Estimates, from a fitted model

Columns: ML-estimated lattice component of the thermal conductivity [W/mK]; ML-estimated volume per atom V₀ [Å³]; ML-estimated modulus of rigidity [GPa]
TiTeO 5.00 19.21 25.4
TbBaSb2 1.73 33.6 26.3
Bi2Sn2Se5 (space group P-3m1) 0.63 27.7 20.9
Cu0.01Bi2S2Se0.2Te0.8 0.63 28.2 18.7
Al0.66Ga0.34P 31.1 20.5 49.8
FeSn2TeS2 1.10 23.7 22.4
RuGe0.7Sb2Te0.3 2.11 22.0 55
In5Zr6 4.09 22.2 58
Bi2SeBr 0.77 31.6 12.0
AgTlI1.7Cl0.3 (space group I4/mcm) 0.219 32.4 8.0
ReSeTe 10.1 22.5 45.1
Sr3BP3 2.05 25.9 22.8
CuSb2 2.35 22.9 31.8
BaMg2As2 (space group P-3m1) 5.2 26.9 35.8
MgSiSb2 8.3 29.2 21.9
SnInTe3 0.76 32.9 12.9
Ba0.6Nb2.4Co1.032S6 3.33 18.88 46.9
CuOsSb6 2.22 25.5 37.5
In3GeSbTe7 0.60 32.8 14.5
Si2Pd2BSb 8.9 16.02 47.7
Sc4BaTe7 1.86 30.4 25.8
Al3O2Se2 (space group C2/m) 5.6 18.06 32.7
Sr0.644Ba0.276Ru4Sb12.04 1.84 23.8 51
NaSbTeCl2 0.70 29.2 9.3
Sb2TeI 0.76 35.1 12.8
Gd0.8Y0.2PtP 3.09 18.99 52
Ca0.98Fe0.3Bi12.08Ru3.7 0.75 26.2 27.4
SnNbAs 5.5 19.18 64
Zn4Pr3KP6 2.48 22.0 37.6
Rb0.06Li0.94O3F 2.07 10.85 16.7
ErSb2Ru 2.78 21.9 40.6
Bi2Mn2Sr 2.69 29.5 21.1